At the ML-r²SCAN+rVV10 level, NpRb2Cl6 (No. 225) shows a mh of 11.6 m0.

According to ML-r²SCAN+rVV10, C2H6N10 (No. 2) has a mh of 8.3 m0.

According to ML-DFT-r2SCAN, TaTi2LaO8 (No. 12) has a mh of 2.20 m0.

At the ML-DFT-r2SCAN level, VO2F (No. 53) shows a mh of 3.4 m0.

At the ML-DFT-r2SCAN level, Rb2CaZrSiBr2F6 (P3m1) shows a mh of 3.07 m0.

At the ML-r²SCAN+rVV10 level, LiIn2O6H6Br (No. 193) shows a mh of 4.2 m0.

At the ML-r²SCAN+rVV10 level, C12H16AgClN4O6 (No. 114) shows a mh of 11.5 m0.

According to ML-r²SCAN+rVV10, PbSI (C2/m) has a mh of 0.70 m0.

According to ML-r²SCAN+rVV10, Ba4Si2Te4SeO3 (No. 2) has a mh of 0.91 m0.

At the ML-r²SCAN+U level, UCeCaNa4F13 (No. 14) shows a mh of 48 m0.

According to ML-DFT-r2SCAN, V2Bi24Se41 (No. 16) has a mh of 1.49 m0.

According to ML-r²SCAN+rVV10, Li4IBr2Cl (I-42m) has a mh of 2.23 m0.

According to ML-r²SCAN+rVV10, C13H20ClN3O2 (No. 2) has a mh of 10.8 m0.

At the ML-DFT-r2SCAN level, Hf3ZrSi4O16 (P-4m2) shows a mh of 2.81 m0.

According to ML-r²SCAN+rVV10, Ca2Si2GeAs4 (No. 60) has a mh of 0.60 m0.

At the ML-r²SCAN+rVV10 level, In2MgSiP4 (No. 7) shows a mh of 0.70 m0.

According to ML-r²SCAN+rVV10, BeLiRbTe2 (No. 119) has a mh of 0.72 m0.

At the ML-r²SCAN+U level, ZnBaNbP3O12 (No. 161) shows a mh of 4.4 m0.

At the ML-r²SCAN+rVV10 level, H4Si3O4 (No. 4) shows a mh of 5.2 m0.

At the ML-DFT-r2SCAN level, V2Ni2O7 (No. 15) shows a mh of 6.6 m0.

At the ML-r²SCAN+rVV10 level, LaTlNa2I6 (No. 146) shows a mh of 2.48 m0.

According to ML-r²SCAN+rVV10, AlZn12Mg3OF31 (No. 123) has a mh of 5.0 m0.

According to ML-r²SCAN+rVV10, Mo3Se2S4 (No. 187) has a mh of 1.00 m0.

At the ML-DFT-r2SCAN level, MgAl2GeN4 (Pmn21) shows a mh of 1.75 m0.

According to ML-DFT-r2SCAN, VYSr2O6 (No. 12) has a mh of 2.77 m0.

At the ML-r²SCAN+rVV10 level, CsRb3Tl2Br6 (C2/m) shows a mh of 6.0 m0.

According to ML-r²SCAN+rVV10, NpRb2AgS4 (No. 10) has a mh of 1.49 m0.

At the ML-DFT-r2SCAN level, RbSnIO6 (P312) shows a mh of 12.0 m0.

At the ML-DFT-r2SCAN level, C12H28Cd3N30O2 (No. 5) shows a mh of 14.4 m0.

According to ML-r²SCAN+rVV10, P10H16Cl2N4O8 (No. 166) has a mh of 3.8 m0.

At the ML-r²SCAN+U level, SrV3Ga6PO17 (Cm) shows a mh of 14.6 m0.

At the ML-DFT-r2SCAN level, SrCaCd2F8 (I-4m2) shows a mh of 4.9 m0.